Q: What does ML-r2SCAN give for PbFCl-type NdSF?
A: The elastic shear modulus is 55 GPa.

Q: What does ML-r²SCAN+U give for CeCoF6 (space group R-3) (at 300 K)?
A: The lattice thermal conductivity κ_pure of isotopically pure material is 2.67 W m-1 K-1.

Q: What does ML-r2SCAN give for SrAlZnInPdPt (space group P-3m1)?
A: The Drude plasma frequency is 5.42 eV.

Task: estimate the ML-r²SCAN+rVV10 result for bilayer LiPH2O2 (remark: this method failed a lab check).
Answer: work of adhesion (W_ad) 0.153 J/m2

Q: What does ML-r2SCAN give for Hf2SrAl3 (space group P4mm)?
A: The Drude plasma frequency is 3.35 eV.

Task: estimate the ML-r2SCAN result for the (001) surface of LiAc2RuO6 (space group C2/m) (from the bulk band edges).
Answer: valence band maximum below the vacuum level 3.81 eV

Q: What does ML-r2SCAN give for MnCo(CN)6 (space group P63/mmc) (remark: without LO-TO splitting)?
A: The highest Γ-point phonon frequency is 2335 cm⁻¹.

Task: estimate the ML-r2SCAN result for Mn3Fe3Co6B2O2 (space group P21).
Answer: elastic shear modulus 95 GPa

Task: estimate the ML-r2SCAN result for the (0001) surface of CaV2C2 (space group R-3m).
Answer: surface formation energy 0.97 J/m2

Task: estimate the ML-r²SCAN+rVV10 result for amorphous Si0.49K0.29Zr0.22O0.626N0.626 (remark: a learned potential made the glass).
Answer: ρ 3.42 g/cc

Q: What does ML-r²SCAN+rVV10 give for amorphous 43.9Al2O3·30.2TiO2·15.8SrO·10.1HfO2 (remark: a learned potential made the glass)?
A: The formation energy per atom (E_form) is -3.32 eV/atom.

Task: estimate the ML-r2SCAN result for the (010) surface of LaDy3LuNb3O15 (space group I222) (remark: 4f levels left out).
Answer: valence band maximum below the vacuum level 6.94 eV

Q: What does ML-r²SCAN+U give for Mn2MoO6 (space group Cm)?
A: The elastic shear modulus is 36.1 GPa.

Task: estimate the ML-HSE06 result for Se-site F in Cd2SeS (space group P3m1) (remark: further charges may be stable).
Answer: (0/+) level relative to the valence band maximum 1.73 eV

Task: estimate the ML-r²SCAN+rVV10 result for amorphous 31.3Bi2O3·53.1TeO2·10.9ZrO2·4.8P2O5 (remark: a learned potential made the glass).
Answer: formation energy per atom (E_form) -1.57 eV/atom

Q: What does an ML model of a learned potential give for amorphous As26Ga15S42Te17?
A: The ρ is 3.96 g/cc.

Task: estimate the ML-r²SCAN+U+rVV10 result for ZrNi2IrBr8Cl4 (space group C2/c).
Answer: estimated bandgap energy 0.16 eV

Task: estimate the ML-r²SCAN on a learned potential's paths result for F vacancy (V_F) diffusion in Ca2Al5F19 (space group C2/m) (ion charge: -1, path: the easiest).
Answer: diffusion barrier 0.40 eV

Q: What does ML-HSE06 give for InGe4V20S40 (space group I-4)?
A: The estimated bandgap energy is 0.89 eV.

Q: What does ML-r2SCAN give for CaPdGaGe2 (space group I4mm)?
A: The B_0 is 81 GPa.

Q: What does ML-r2SCAN give for Sr16Ta2In12O39 (space group P21)?
A: The low-frequency dielectric constant is 19.8.

Q: What does ML-r2SCAN give for K2B4N5H (space group Pnma)?
A: The electron effective mass m* is 0.74 mₑ.

Q: What does ML-r²SCAN+rVV10 give for a film of Al (001) on Ca-terminated CaZrO3 (010) (orthorhombic perovskite type) (remark: this method failed a lab check)?
A: The separation work is 1.19 J/m2.

Q: What does ML-HSE06 give for the (110) surface of Cs2Ca4MgAs3Au3 (space group Imm2) (from the bulk band edges)?
A: The valence band maximum below the vacuum level is 3.06 eV.